Machine-learning estimates, not calculations

Task: estimate the estimated HSE06 result for an Al–S defect pair (Al_Sn–S_O) in alpha-tin monoxide.
Answer: association energy (isolated defects minus complex) for (Al_Sn–S_O)[-] from Al_Sn[-] + S_O[0] 0.14 eV

Task: estimate the estimated HSE06 result for Ni migration by the interstitial mechanism in In2O3 (space group Ia-3) (bixbyite, charge 0).
Answer: migration barrier 1 eV

Q: What does ML-predicted r2SCAN give for diffusion of Te-site N via Te vacancies in cadmium telluride (q = +1)?
A: The migration barrier is 1.5 eV.

Task: estimate the ML-HSE06 result for a Mg–Mn defect pair (Mg_Ga–Mnᵢ) in gallium phosphide (remark: shallow levels aren't counted).
Answer: charge-state transition level (0/-) referenced to the VBM 1.71 eV

Task: estimate the ML-estimated HSE06 result for Ca on C's site next to interstitial Mn in 3C-SiC (space group F-43m).
Answer: association energy (isolated defects minus complex) for neutral pair from neutral constituents 2.84 eV

Task: estimate the ML-HSE06 result for a Mg–Y defect pair (Mg_Ga–Y_Ga) in monoclinic gallium oxide.
Answer: association energy (isolated defects minus complex) for n-type limit, EF = Ec 0.04 eV

Q: What does surrogate HSE06 give for a pair made of Si-site K and a vanadium interstitial defect in alpha-quartz silica (space group P3₂21) (remark: shallow levels aren't counted)?
A: The charge-state transition level (0/-) under the CBM is 4.32 eV.

Q: What does surrogate HSE06 give for a Mn–C defect pair (Mn_Zr–Cᵢ) in monoclinic zirconia?
A: The association energy (isolated defects minus complex) for (Mn_Zr–Cᵢ)[3+] from Mn_Zr[-] + Cᵢ[4+] is 1.99 eV.

Task: estimate the estimated HSE06 result for an As–vacancy defect pair (As_O–V_O) in sapphire (alumina).
Answer: association energy (isolated defects minus complex) for (As_O–V_O)[3-] from As_O[-] + V_O[2-] 0.9 eV

Task: estimate the estimated HSE06 result for K on Hf's site next to interstitial Li in monoclinic HfO2 (space group P21/c) (remark: shallow levels aren't counted).
Answer: charge-state transition level (2+/+) referenced to the VBM 0.73 eV

Q: What does ML-estimated HSE06 give for a Si–N defect pair (Si_O–Nᵢ) in bromellite (beryllium oxide)?
A: The association energy (isolated defects minus complex) for neutral pair from neutral constituents is 3.76 eV.

Q: What does estimated HSE06 give for an Al–Be defect pair (Al_Ge–Be_Ge) in argutite (germanium dioxide) (remark: shallow levels aren't counted)?
A: The charge-state transition level (2-/3-) referenced to the VBM is 1.92 eV.

Task: estimate the ML-estimated HSE06 result for a Se–Mn defect pair (Se_Si–Mnᵢ) in silicon (remark: shallow levels aren't counted).
Answer: charge-state transition level (2+/+) under the CBM 0.96 eV

Task: estimate the estimated r2SCAN result for diffusion of Ti-site Be via Ti vacancies in titanium nitride.
Answer: migration barrier 3 eV

Task: estimate the ML-estimated HSE06 result for Ba on Hf's site next to Ti on Hf's site in HfZrO4 (space group Pc) (an ordered alloy) (remark: shallow levels aren't counted).
Answer: charge-state transition level (0/2-) referenced to the VBM 1.66 eV

Q: What does estimated r2SCAN give for diffusion of As-site O via As vacancies in gallium arsenide (q = +2)?
A: The migration barrier is 2.55 eV.

Task: estimate the ML-estimated HSE06 result for F on N's site next to I on N's site in wurtzite GaN (space group P63mc) (remark: shallow levels aren't counted).
Answer: charge-state transition level (2+/0) referenced to the VBM 2.9 eV

Q: What does ML-predicted HSE06 give for an As–Ni defect pair (As_Ge–Niᵢ) in germanium?
A: The association energy (isolated defects minus complex) for (As_Ge–Niᵢ)[+] from As_Ge[+] + Niᵢ[0] is -0.01 eV.

Q: What does ML-predicted r2SCAN give for Crᵢ diffusion in β-silicon nitride (q = 0)?
A: The migration barrier is 0.42 eV.

Q: What does estimated HSE06 give for Cᵢ diffusion in rutile tin dioxide (q = +2)?
A: The migration barrier is 1.47 eV.

Task: estimate the ML-r2SCAN result for Brᵢ diffusion in anatase titanium dioxide (q = +3).
Answer: migration barrier 1.49 eV

Q: What does surrogate HSE06 give for an Al–Cr defect pair (Al_In–Crᵢ) in monoclinic IGZO (space group P2/m) (an ordered alloy) (remark: shallow levels aren't counted)?
A: The charge-state transition level (4+/3+) referenced to the VBM is 0.22 eV.

Task: estimate the surrogate HSE06 result for a defect pair of Y-site Mg and Y-site Mn in cubic Y2O3 (remark: shallow levels aren't counted).
Answer: charge-state transition level (+/0) referenced to the VBM 1.06 eV

Q: What does ML-predicted HSE06 give for a vacancy–Li defect pair (V_B–Liᵢ) in c-boron nitride?
A: The association energy (isolated defects minus complex) for neutral pair from neutral constituents is 7.08 eV.

Q: What does ML-HSE06 give for Re on Ga's site next to interstitial Na in zinc-blende GaSb (space group F-43m)?
A: The association energy (isolated defects minus complex) for (Re_Ga–Naᵢ)[+] from Re_Ga[0] + Naᵢ[+] is 0.2 eV.

Task: estimate the estimated r2SCAN result for Arᵢ diffusion in zircon-type hafnium silicate (q = 0).
Answer: migration barrier 0.18 eV

Q: What does surrogate HSE06 give for a Ba–Si defect pair (Ba_La–Si_La) in rhombohedral lanthanum aluminate (space group R3̄c)?
A: The association energy (isolated defects minus complex) for p-type limit, EF = Ev is 0.46 eV.

Task: estimate the ML-estimated HSE06 result for Cl on N's site next to Si on Al's site in wurtzite AlN (space group P63mc) (remark: shallow levels aren't counted).
Answer: charge-state transition level (0/-) referenced to the VBM 5.44 eV

Q: What does ML-predicted HSE06 give for Pd migration by the interstitial mechanism in YOF (space group R-3m) (rhombohedral, charge +1)?
A: The migration barrier is 1.65 eV.

Q: What does ML-estimated HSE06 give for a Co–Fe defect pair (Coᵢ–Feᵢ) in magnesium oxide?
A: The association energy (isolated defects minus complex) for (Coᵢ–Feᵢ)[-] from Coᵢ[-] + Feᵢ[0] is 0.63 eV.

Q: What does surrogate HSE06 give for a Fe–Ta defect pair (Fe_In–Ta_In) in indium phosphide (remark: shallow levels aren't counted)?
A: The charge-state transition level (2+/+) under the CBM is 1.24 eV.

Task: estimate the ML-estimated HSE06 result for a Be–Ni defect pair (Be_C–Niᵢ) in cubic diamond (carbon) (remark: shallow levels aren't counted).
Answer: charge-state transition level (-/2-) referenced to the VBM 5.11 eV